crystal, symmetry, theory, bare plasma frequency ω_pl [eV]
Hf₆Mg₂PtAu₃, #221, ML-r2SCAN, 3.03